Surrogate-model predictions:

When La2OsIrGe2 in Pmc21 is calculated with ML-r2SCAN, the estimated energy gap is 0.00 eV.

We ran ML-r2SCAN+rVV10 on marcasite-type CuSe2(001) grown on cubic Ho2O3(100) (remark: this method failed a lab check) and found that its interfacial work of separation is 1.05 J/m2.

When the (0001) face of Zr5Ru3N in P6_3/mcm is calculated with ML-r2SCAN, the work function Φ is 3.39 eV.

We ran ML-r2SCAN on Zr4Co3Ga in C2/m and found that its K0 is 125 GPa.

We ran ML-r2SCAN on the (10-10) face of Y3PdPt2Ir3 in P-62m and found that its work function Φ is 3.48 eV.

When the (211) surface of Sb3AsO6 in P21 is calculated with ML-r2SCAN, the surface energy per unit area is 0.24 J/m2.

We ran ML-r2SCAN on HfSiO4 covered by Be3Sn, with 4.5 interfacial O atoms per nm² (remark: a learned potential made the glass) and found that its ideal work of separation with unrelaxed surfaces is 2.23 J/m2.

When a film of cubic SiC2N4(100) on monoclinic Cu2GeSe3(010), lattice match 2 is calculated with ML-r2SCAN+rVV10 with HSE06 band edges, the valence band offset ΔEv (positive if lower in Cu2GeSe3) is -2.14 eV.

When the (211) face of NaBr in Fm-3m is calculated with ML-r2SCAN+rVV10, the surface energy per unit area is 0.36 J/m2.

When TiMn48Ni7Rh8 in P4/mmm is calculated with ML-r2SCAN, the estimated energy gap is 0.00 eV.

We ran ML-r2SCAN on BaGd2Zn3Cr2O13 in R-3 and found that its shear modulus μ is 44.2 GPa.

When Sc(0001) on top of ZnF2(110) (rutile type) is calculated with ML-r2SCAN+rVV10 (remark: this method failed a lab check), the interfacial work of separation is 2.99 J/m2.

We ran ML-DD-RSH-CAM with spin-orbit coupling on Zn3Fe2Ge2Te2S8 in Cmcm and found that its estimated energy gap is 1.81 eV.

When Fe(110) on top of YAlO3(010) (orthorhombic perovskite type) is calculated with ML-r2SCAN+rVV10 (remark: this method failed a lab check), the interfacial work of separation is 2.49 J/m2.

We ran ML-HSE06 + spin-orbit coupling on the Ge0.875Sc0.125/GeSn (Sn content 6.25%) heterojunction, pseudomorphic on Si(001) (remark: this method failed a lab check) and found that its valence band offset ΔEv (positive if lower in Ge0.9375Sn0.0625) is -0.21 eV.

We ran ML-r2SCAN+rVV10 on amorphous Zr55Sc45 oxide (remark: a learned potential made the glass) and found that its material density is 4.85 g/cm³.

When the (112) face of Sc4Ga2O in I4/mmm is calculated with ML-r2SCAN+U, the work function Φ is 3.76 eV.

When NaGa7O2N6 in I-4m2 is calculated with ML-r2SCAN+rVV10, the shear modulus μ is 79 GPa.

We ran ML-r2SCAN on TiMn8CdIn10 in Imm2 and found that its estimated energy gap is 0.00 eV.

We ran ML-r2SCAN+rVV10 with HSE06 band edges on I4/mmm TiH2(101) on Fm-3m BaTe(100) (remark: this method failed a lab check) and found that its Schottky barrier height for electrons is 0.46 eV.

When Sc3Ni8Mg in R3m is calculated with ML-r2SCAN, the ħω_p is 2.99 eV.

When monolayer PdSe2 on ZrSiSe is calculated with ML-r2SCAN+rVV10 with HSE06 band edges (remark: this method failed a lab check), the Schottky barrier height for electrons is 1.24 eV.

We ran ML-r2SCAN on CaCu2GeSe4 in Ama2 and found that its static relative permittivity is 13.4.

When the (21-34) face of CsThIr3Si3 in R-3 is calculated with ML-r2SCAN+rVV10, the surface energy per unit area is 1.14 J/m2.